Machine-learning estimates for possibly hypothetical materials (not first-principles results):

| Crystal | Space group | System | Method | Remark | Trap level Et − Ev (1+/0) [eV] |
|---|---|---|---|---|---|
| NaGaTeSe | Cc | Si on Ga's site | ML-DFT-HSE06 | further charges may be stable | 2.03 |
| Sb2Te2S | R-3m, #166 | Sb self-interstitial (Sb_{i}) | ML-DFT-HSE06 | further charges may be stable | 0.43 |
| BaMg5As4 | P-3m1, #164 | Ni substituting for Mg (Ni_{Mg}) | ML-r²SCAN with HSE06 band edges | further charges may be stable | 0.15 |
| C10H10B2N4 | P21/m | C on H's site | ML-DFT-HSE06 | further charges may be stable | 1.55 |
| ZnGa2O4 | Imma, #74 | Si substituting for Ga (Si_{Ga}) | ML-r²SCAN with HSE06 band edges | further charges may be stable | 3.33 |
| icosahedral boron arsenide (B6As) | - | Te substituting for As (Te_{As}) | ML-DFT-HSE06 | further charges may be stable | 2.94 |
| Ba8HfMg4Zr7O28 | P6_1, #169 | Ba on the Mg site (Ba_{Mg}) | ML-r²SCAN with HSE06 band edges | further charges may be stable | 1.03 |
| BaLaAuSeS2 | Cmcm, #63 | Mo substituting for La (Mo_{La}) | ML-r²SCAN+rVV10 with HSE06 band edges | further charges may be stable | 0.85 |
| BaS2 | C2/c, #15 | Sb substituting for S (Sb_{S}) | ML-r²SCAN+rVV10 with HSE06 band edges | further charges may be stable | 0.88 |
| BaZrO3 | R-3c, #167 | vanadium substituting for Zr | ML-DFT-HSE06 | further charges may be stable | 1.92 |
| Al31TaO48 | R3, #146 | vacant O site (Vac_{O}) | ML-DFT-HSE06 | further charges may be stable | 1.19 |
| Cu2CdSiTeSe3 | Cm | Mg on Cu's site | ML-r²SCAN with HSE06 band edges | further charges may be stable | 1.33 |
| Cd4Te3Se | P-43m, #215 | F substituting for Cd (F_{Cd}) | ML-DFT-HSE06 | further charges may be stable | 0.54 |
| CaYAgSe3 | Cmcm | Cl on Se's site | ML-DFT-HSE06 | further charges may be stable | 2.06 |
| fischesserite (Ag3AuSe2) | - | interstitial H (H_{i}) | ML-DD-RSH-CAM | further charges may be stable | 0.92 |
| Sr3V2O8 | R-3m, #166 | S substituting for O (S_{O}) | ML-DFT-HSE06 | further charges may be stable | 1.60 |
| SrAl2O4 | P21/c | interstitial O | ML-DFT-HSE06 | further charges may be stable | 0.88 |
| Ca3Al5Cd2F25 | Immm, #71 | La substituting for Ca (La_{Ca}) | ML-r²SCAN with HSE06 band edges | further charges may be stable | 6.80 |
| GaCr3S5 | P1, #1 | Ga self-interstitial (Ga_{i}) | ML-DFT-HSE06 | further charges may be stable | 1.47 |
| orthorhombic As2O5 | - | N substituting for O (N_{O}) | ML-DFT-HSE06 | further charges may be stable | 0.53 |
| Cd4Si5Se12S2 | P-1, #2 | La substituting for Si (La_{Si}) | ML-DFT-HSE06 | further charges may be stable | 0.69 |
| NbON | P2_1/c, #14 | O on the N site (O_{N}) | ML-r²SCAN with HSE06 band edges | further charges may be stable | 2.71 |
| LiGaTiGeO6 | P1, #1 | vacant Li site (Vac_{Li}) | ML-DFT-HSE06 | further charges may be stable | 0.75 |
| Rb2Pd3Se4 | Fddd, #70 | Sr substituting for Rb (Sr_{Rb}) | ML-DD-RSH-CAM | further charges may be stable | 1.74 |